According to ML-DFT (r2SCAN), tetragonal MnRu3Si2 (P4/mmm) has an electron-phonon resistivity at 300 K of 18.5 μΩ cm.
At the ML-DFT (r2SCAN) level, orthorhombic Rh3Cr (Pnma) shows a K_0 of 230 GPa.
At the ML-r2SCAN+rVV10 level, monoclinic ScAl3N4(010) [wurtzite (11-20)] on cubic InAs(110) (remark: this method failed a lab check) shows a work of separation (WoS) of 0.81 J/m2.
At the ML-r2SCAN+rVV10 level, P6/mmm LaZn5(10-10) on Fm-3m TiC(100) (remark: this method failed a lab check) shows a work of separation (WoS) of 2.18 J/m2.
At the ML-hybrid DFT (HSE06) level, monoclinic MnRuSn6 (C2/m) shows an estimated band gap of 0.00 eV.
According to ML-hybrid DFT (HSE06), monoclinic AgCaCl4 (P2_1/c) has an estimated band gap of 1.52 eV.
At the ML-DFT (r2SCAN) level, crystalline CoN/ZrO2, interfacial oxygen 7 nm⁻² (remark: a learned potential made the glass) shows an unrelaxed work of separation of 3.01 J/m2.
At the ML-HSE06 + SOC level, the In0.5Al0.1875Ga0.3125As/GaAs heterojunction grown on GaAs(001) (remark: this method failed a lab check) shows a ΔE_c (GaAs relative to In0.5Al0.1875Ga0.3125As) of 0.20 eV.
According to ML-DFT (r2SCAN), crystalline W3Tc/HfO2 (remark: a learned potential made the glass) has an unrelaxed work of separation of 2.74 J/m2.
According to ML-DFT (r2SCAN), rhombohedral Ca3NpIn3As9 (R-3) has an effective mass (holes) of 1.10 m_e.
According to ML-DFT (r2SCAN), orthorhombic RaSrLaNbO6 (P222) has an average electron effective mass of 1.07 m_e.
At the ML-DFT (r2SCAN) level, orthorhombic Sr4Tm6O13 (Iba2) shows an ε_inf of 3.66.
At the ML-DFT (r2SCAN) level, an isolated Si solute atom in hexagonal zirconium (P6/mmm) shows a dissolution energy from the elemental solute of -0.95 eV.
According to ML-r2SCAN+rVV10, the IrTe2/ML GaS contact has an unrelaxed work of separation W_sep of 0.24 J/m2.
According to ML-DFT (r2SCAN), tetragonal LiYCr2O8 (I-4m2) has an average electron effective mass of 1.30 m_e.
According to ML-r2SCAN+rVV10, orthorhombic CrB(010) on tetragonal TiAlN2(001) [rock salt (100)] (remark: this method failed a lab check) has a work of separation (WoS) of 4.69 J/m2.